A fitted model's guesses

[ML-r²SCAN] Co3Zn3C (cobalt zinc carbide) (Fd-3m): elastic constant (C44) = 82.2 GPa
[ML-r²SCAN+rVV10] HgGa4As4Te (R3m): elastic constant (C44) = 29.2 GPa
[ML-r²SCAN] intermetallic YMnFeIn2 (P-6m2): elastic constant (C44) = 43.6 GPa
[ML-r²SCAN] CsSc4Pb3F25 (cesium scandium lead fluoride) (P-4m2): elastic constant (C44) = 16.3 GPa
[ML-r²SCAN+U] Cs2AgPu3O12 (cesium silver plutonium oxide) (R-3m): elastic constant (C44) = 18.7 GPa
[ML-r²SCAN] Mn8CoNiPt6 (Fmm2): elastic constant (C44) = 107.2 GPa
[ML-r²SCAN] Ca4Pd3In (Pmm2): elastic constant (C44) = 23.2 GPa
[ML-r²SCAN+rVV10] Ba8Pd3As (barium palladium arsenide) (R-3m): elastic constant (C44) = 2.2 GPa
[ML-r²SCAN] Sr4La2Te6Se3 (Im-3m): elastic constant (C44) = 13.9 GPa
[ML-r²SCAN+rVV10] SrMnSi (P4/nmm): elastic constant (C44) = 33.7 GPa
[ML-r²SCAN] RuGe3 (ruthenium germanide) (Pm-3m): elastic constant (C44) = 47.1 GPa
[ML-r²SCAN] Sc6Si4Bi4Te2Se3 (P3m1): elastic constant (C44) = 20.9 GPa